A fitted model's guesses for materials that may not exist (not simulated directly).

We ran ML-r2SCAN+rVV10 shifted to the HSE06 gap on CuTiCsPS5 in C2/c and found that its refractive index at 589 nm is 2.57.
We ran ML-r2SCAN+U shifted to the HSE06 gap on RbAcVO4 in P21/m and found that its refractive index at 589 nm is 1.88.
We ran ML-r2SCAN shifted to the HSE06 gap on GdAgO2 in R-3m and found that its refractive index at 589 nm is 2.16.
We ran ML-r2SCAN shifted to the HSE06 gap on VBa2RbO5 in I4/mcm and found that its refractive index at 589 nm is 1.95.
We ran ML-r2SCAN shifted to the HSE06 gap on BiAlLuTmO6 in Cc and found that its refractive index at 589 nm is 2.21.
We ran ML-r2SCAN+U+rVV10 shifted to the HSE06 gap on NiRb3Cl5 in I422 and found that its refractive index at 589 nm is 1.64.
When CrInSe3 in P2_1/m is calculated with ML-r2SCAN+rVV10 shifted to the HSE06 gap, the refractive index at 589 nm is 3.87.
We ran ML-r2SCAN+U shifted to the HSE06 gap on Cr3MgO8 in C2/m and found that its refractive index at 589 nm is 2.31.
We ran ML-r2SCAN+U shifted to the HSE06 gap on Sc2NiGaO6 in C2/m and found that its refractive index at 589 nm is 2.49.
When Zn5(PO4)3F in P63/m is calculated with ML-r2SCAN shifted to the HSE06 gap, the refractive index at 589 nm is 1.69.
We ran ML-r2SCAN shifted to the HSE06 gap on SrSiBH3O6 in P21 and found that its refractive index at 589 nm is 1.59.
We ran ML-r2SCAN+rVV10 shifted to the HSE06 gap on Bi4Ga3InCa8Se20 in Cc and found that its refractive index at 589 nm is 3.16.